Estimates for ideal, clean interfaces

Task: estimate the estimated r²SCAN+rVV10 result for the GaPO4(01−12) (berlinite type)–Ag(001) interface (remark: this method failed a lab check: a work of adhesion's change between two substrates).
Answer: work of separation 0.5 J/m²

Q: What does estimated r²SCAN+rVV10 give for Ti3AlN(100)/V3Si(100)?
A: The work of separation is 3.4 J/m².

Task: estimate the estimated r²SCAN+rVV10 result for Pnma CaTiO3(001) on F-43m GaN(110).
Answer: work of separation 1.7 J/m²

Task: estimate the estimated r²SCAN+rVV10 result for Pm-3m CoAl(110) on Fm-3m LaTe(100).
Answer: work of separation 1.7 J/m²

Task: estimate the estimated r²SCAN+rVV10 result for Mg(10-10)/LaCu2(10-11).
Answer: work of separation 1.8 J/m²

Task: estimate the estimated r²SCAN+rVV10 result for P63/mmc Mg(0001) on P63mc ZnO(0001)A (remark: this method failed a lab check: work of separation).
Answer: work of separation 3.1 J/m²

Q: What does estimated r²SCAN+rVV10 give for Pd13Te3(100)/ScSe(100)?
A: The work of separation is 2.3 J/m².

Q: What does estimated r²SCAN+rVV10 give for the HfGeO4(001) (scheelite type)–NiAl(110) interface (remark: this method failed a lab check: a work of adhesion's change between two substrates)?
A: The work of separation is 1.2 J/m².

Q: What does estimated r²SCAN+rVV10 give for ErMg(100)/LaRh2(100)?
A: The work of separation is 3.4 J/m².

Q: What does estimated r²SCAN+rVV10 give for SnO(001)/TiO2(112) (I41/amd)?
A: The work of separation is 0.5 J/m².

Task: estimate the estimated r²SCAN+rVV10 result for ZrC(100)/AgInSe2(110) (remark: this method failed a lab check: work of separation).
Answer: work of separation 0.9 J/m²

Task: estimate the estimated r²SCAN+rVV10 result for Pbam Ti9Se2(010) on Fm-3m YN(100) (remark: this method failed a lab check: work of separation).
Answer: work of separation 1.9 J/m²

Q: What does estimated r²SCAN+rVV10 give for Pnma GdScO3(100) on Pnma SrTa2O6(001)?
A: The work of separation is 1.6 J/m².

Q: What does estimated r²SCAN+rVV10 give for I4/mmm TiAl3(112) on Pm-3m Cu3Au(110)?
A: The work of separation is 2.9 J/m².

Q: What does estimated r²SCAN+rVV10 give for I4/mmm ZrH2(101) on I4/mmm Ba4As2O(101) (remark: this method failed a lab check: work of separation)?
A: The work of separation is 0.8 J/m².

Task: estimate the estimated r²SCAN+rVV10 result for Fm-3m Pt(110) on I41/amd Mg2NF(101) (remark: this method failed a lab check: work of separation).
Answer: work of separation 1.8 J/m²

Task: estimate the estimated r²SCAN+rVV10 result for Cu2GeSe3(010)/NaCl(110).
Answer: work of separation 0.5 J/m²

Task: estimate the estimated r²SCAN+rVV10 result for Pd3Te2(010)/NbSi2(10-10).
Answer: work of separation 3 J/m²

Q: What does estimated r²SCAN+rVV10 give for PrHg(111)/NdSb(100)?
A: The work of separation is 1.4 J/m².

Task: estimate the estimated r²SCAN+rVV10 result for TiSi2(010) (Cmcm)/Nb2Se3(10-1).
Answer: work of separation 1.5 J/m²

Q: What does estimated r²SCAN+rVV10 give for Al(100)/NbBO4(110) (remark: this method failed a lab check: work of separation)?
A: The work of separation is 1.7 J/m².

Q: What does estimated r²SCAN+rVV10 give for Cmcm Fe3Al2Si4(001) on P63/mmc Sr(10-10)?
A: The work of separation is 2.3 J/m².

Task: estimate the estimated r²SCAN+rVV10 result for I41md TaAs(001) on P63/mmc Hf(10-10).
Answer: work of separation 4.4 J/m²

Q: What does estimated r²SCAN+rVV10 give for Pt(111)/AgYTe2(101) (remark: this method failed a lab check: work of separation)?
A: The work of separation is 2.3 J/m².

Task: estimate the estimated r²SCAN+rVV10 result for CoSi2(111)/BaPdS2(110) (remark: this method failed a lab check: work of separation).
Answer: work of separation 0.8 J/m²

Q: What does estimated r²SCAN+rVV10 give for Sn(101)/YCuS2(001) (remark: this method failed a lab check: work of separation)?
A: The work of separation is 0.5 J/m².

Q: What does estimated r²SCAN+rVV10 give for I4/m Ti4O5(100) on P42/ncm AuBr(001) (remark: this method failed a lab check: work of separation)?
A: The work of separation is 1.6 J/m².

Task: estimate the estimated r²SCAN+rVV10 result for Cd(10-10)/PtTe(0001).
Answer: work of separation 0.7 J/m²

Q: What does estimated r²SCAN+rVV10 give for PdGa(110)/CsICl2(11-20) (remark: this method failed a lab check: work of separation)?
A: The work of separation is 0.9 J/m².

Q: What does estimated r²SCAN+rVV10 give for P4/mmm PdHg(101) on P-4m2 InGaAs2(001) [zincblende (100)] (remark: this method failed a lab check: work of separation)?
A: The work of separation is 1.2 J/m².

Task: estimate the estimated r²SCAN+rVV10 result for ZrRh3(111)/SnSe(100) (Pnma) (remark: this method failed a lab check: work of separation).
Answer: work of separation 2 J/m²

Task: estimate the estimated r²SCAN+rVV10 result for Im-3m K(110) on P63/mmc VP(10-10).
Answer: work of separation 1 J/m²